To the reader: each result here is what a machine-learned model estimates the named functional would give, not a calculation or measurement. Some random noise has been added.

Within the ML-DFT-r2SCAN approximation, the segregation energy (minimum dopant energy over interface sites minus its energy within the semiconductor) for the Ni3Si/SiGe(001) interface with the Pt_i defect (remark: an idealized interface) takes the value -2.69 eV.
The predicted segregation energy (final minus initial energy as the dopant leaves the semiconductor interior for the best interface site) for a substitutional C atom at the junction of Os and Ge(111) (remark: an idealized interface), using ML-DFT-r2SCAN, is -0.6 eV.
Our ML-DFT-HSE06 estimate of the pair binding energy (positive = bound) for neutral defects for a chromium–barium defect pair (Cr_i–Ba_Ga) in GaSb is 1.5 eV.
ML-DFT-HSE06 predicts the E_bind (isolated defects minus complex) for neutral pair from neutral constituents for an O self-interstitial complexed with an Au dopant on a Si site (O_i–Au_Si) in tetragonal zirconium silicate (I4_1/amd) to be about 1.04 eV.
Next is Sn on Si's site next to interstitial Zn in zinc-blende SiGe (F-43m, an ordered alloy), where ML-DFT-HSE06 puts the Eb (> 0 is attractive) for neutral defects at 0.5 eV.
